Surrogate-model predictions for known or invented materials

an ML model of a learned potential predicts that amorphous silicon scandium lanthanum oxynitride (Sc/(Si+Sc+La) = 0.26, La/(Si+Sc+La) = 0.07, N/(N+O) = 0.21) has a density of 3.1 g/cm^3.
ML-r2SCAN+rVV10 predicts that ML MoSi2N4 on a Ta (110) electrode has an unrelaxed work of separation W_sep of 0.3 J m⁻².
ML-HSE06 hybrid DFT gives a vanadium-on-niobium substitution in tetragonal Ag1 Nb1 Ni1 O4 in #82 (remark: further charges may be stable) an ε(0/1−) − Ev of 2.1 eV.
ML-r2SCAN meta-GGA predicts that a neutral Pt vacancy in Pt3Mg in Fm-3m (Pt-rich) has an energy of formation of 0.8 eV.
ML-r2SCAN meta-GGA gives monoclinic Dy1 La1 O6 Sr2 in #14 a conduction-band effective mass of 2.4 m₀.
ML-r2SCAN+rVV10 with HSE06 band edges gives Mg (0001) in contact with α-silicon nitride-structured Si3N4 (0001) an n-type Schottky barrier of 3.5 eV.
ML-r2SCAN+rVV10 with HSE06 band edges predicts that a Mo2C (010)/tetragonal ZrO2 (001) stack (remark: this method failed a lab check) has an n-type Schottky barrier of 1.5 eV.
an ML model of a dielectric-dependent hybrid + spin-orbit coupling predicts that the junction between LaScO3 and CaZr0.75Hf0.25O3 on SrHf0.75Ti0.25O3(001) (remark: this method failed a lab check) has a valence-band edge of LaScO3 above that of CaZr0.75Hf0.25O3 of 0.5 eV.
ML-r2SCAN meta-GGA predicts that AuSc2 in I4/mmm has a K0 of 89 GPa.
ML-r2SCAN meta-GGA gives the arsenic–tellurium anti-site defect pair in orthorhombic As4 Sc5 Te1 in #71 (charge: 0) a site-exchange energy for two neighboring atoms of -0.2 eV.
ML-r2SCAN meta-GGA gives monoclinic Co2 La8 Mg3 in #12 a plasma energy of 1.9 eV.
ML-r2SCAN meta-GGA predicts that Se at infinite dilution in cubic Mn in #217 has an E_sol relative to the pure solute element of -0.3 eV.
ML-r2SCAN on a learned potential's paths gives C migration by the vacancy mechanism in BaB2C4 in P-6 (path: the easiest) a barrier height for migration of 1.9 eV.
ML-r2SCAN meta-GGA predicts that orthorhombic O7 Pt2 Sc1 Y1 in #74 has an optical dielectric constant of 6.7.
ML-r2SCAN on a learned potential's paths gives Be migration by the interstitial mechanism in Be4InGaO7 in P63/mmc (charge: 2, path: the easiest) a barrier height for migration of 1.2 eV.
ML-r2SCAN with HSE06 band edges gives Cr on Cu's site in Cu2InAlS4 in I-42m (in the growth that favours it most) (remark: further charges may be stable) an E_form (EF at midgap) of 1.2 eV.